ML-r2SCAN+rVV10 gives Ni6Ir3AuS18 (I4mm) an absorptive part of the interband relative permittivity at 1 eV of 20.1.

ML-DFT (r2SCAN) gives Y2Ga3Sn (Pmm2, No. 25) an absorptive part of the interband relative permittivity at 1 eV of 13.2.